Machine-learning estimates, not calculations

cubic BAs, F interstitial and B at an interstitial site side by side; ML-HSE06 (remark: shallow levels aren't counted); transition level above valence band (0/-1) 1.66 eV
hexagonal La2O3, Te on O's site next to interstitial Li; ML-HSE06; binding energy of the neutral pair 0.36 eV
monoclinic ZrO2, single Zr vacancy as a nearest neighbour of As occupying one O site; surrogate HSE06; binding energy of the neutral pair 6.82 eV
cubic In2O3, Ge on In's site next to Sb on In's site; ML-predicted HSE06; fixed-charge binding energy for Ge_In(+1) + Sb_In(+2) → Ge_In–Sb_In(+3) -0.58 eV
InGaZnO4 in P2/m, phosphorus atom occupying an oxygen site paired with rhenium in place of one zinc atom, an ordered alloy; estimated HSE06; charge-neutral pair binding energy 1.91 eV
wurtzite GaN, Hf_Ga substitution beside C in place of one N atom; ML-predicted HSE06 (remark: shallow levels aren't counted); transition level for +1/0 relative to the VBM 0.32 eV
zinc-blende GaP, substitutional I on the P site adjacent to Te at a site normally held by P; ML-HSE06 (remark: shallow levels aren't counted); transition level above valence band (+3/+1) 1.59 eV
germanium, H_i interstitial beside interstitial Cu; ML-predicted HSE06; binding energy of the 0 complex 1 eV
beta-Ga2O3 in C2/m, interstitial Cu atom adjacent to the Nb_Ga substitutional defect; ML-HSE06 (remark: shallow levels aren't counted); +3/+2 level, VBM-referenced 2.42 eV
TiN, vacancy-mediated B_Ti (V_Ti partner), rock-salt; surrogate r2SCAN; migration barrier 3.06 eV
HfZrO4 in Pc, one N atom in an interstitial position next to the Sc-on-Zr substitution, an ordered alloy; ML-HSE06 (remark: shallow levels aren't counted); CBM-referenced depth of ε(+2/+1) 4.11 eV
romarchite (SnO), Fe on Sn's site next to interstitial H; ML-estimated HSE06; pair binding energy for a Fermi level at the valence band's top -0.06 eV
ferroelectric orthorhombic hafnium(IV) oxide, vanadium interstitial adjacent to substitutional Br on the O site; ML-predicted hybrid DFT (HSE06) (remark: shallow levels aren't counted); trap level E_t − E_v (0/-2) 5.2 eV
c-Si, Bi on Si's site next to interstitial Cl; estimated HSE06; pair binding energy (Bi_Si(+1) + Cl_i(+1) → Bi_Si–Cl_i(+2)) -0.37 eV
α-quartz SiO2, Se_O-Na_i complex; ML-estimated HSE06; binding energy for Se_O(0) + Na_i(+1) → Se_O–Na_i(+1) 0.03 eV
Al2O3 in C2/m, -2 state of Mn_Al + V_Al complex, θ-phase; ML-estimated r2SCAN; migration barrier 2.79 eV